Properties predicted by machine learning for real and hypothetical materials (not calculations):

formula	space group	system	functional	remark	result
Ga2Si2O7	P2_1/c	aluminum incorporated on the silicon sublattice	ML-HSE	further charges may be stable	(0/−) acceptor level above the valence band 1.33 eV
FeTh2Te5 (iron thorium telluride)	C2/c	-	ML-r2SCAN and HSE06	-	optical dielectric constant 12.1
Ba2Sr4Ge3N6	Cmce	(001) surface	ML-r²SCAN	-	work function φ 2.30 eV
Ba9Ag2As36Rh12	Cm	-	ML-r²SCAN	-	ħω_p 1.79 eV
intermetallic Ca2Ag3Zn5	P-4m2	(114) facet	ML-r²SCAN	-	work function φ 3.66 eV
ML MoSSe (Se side down)/titanium(11-20)	-	-	ML-r2SCAN+rVV10 with HSE06 band edges	this method failed a lab check	electron Schottky barrier 0.99 eV
La3Ir in contact with amorphous silica	-	-	ML-r²SCAN	a learned potential made the glass; this method failed a lab check	eWF 3.02 eV
a-AlSiON (33.9 at.% Al, 8.5 at.% Si, 37.5 at.% O and 20.2 at.% N)	-	-	ML-r²SCAN	a learned potential made the glass	formation energy per atom (ΔEf) -2.36 eV atom⁻¹
La3Gd5O12	I212121	at 300 K	ML-r²SCAN	-	lattice thermal conductivity κ_pure of isotopically pure material 7.0 W/(m·K)
amorphous zinc indium aluminum oxide (Zn0.67In0.2Al0.13O1.165)	-	-	ML-r2SCAN+rVV10	a learned potential made the glass	Young's modulus (Y) 98 GPa
Ra2Fe2GeO7	P2_1	300 K	ML-r2SCAN+U	-	lattice thermal conductivity κ_pure of isotopically pure material 2.10 W/(m·K)
barium hexafluorotitanate (01-12) [R-3m] deposited on yttrium disilicide (101) [I4_1/amd]	-	-	ML-r2SCAN+rVV10	this method failed a lab check	work of interfacial separation 0.81 J m-2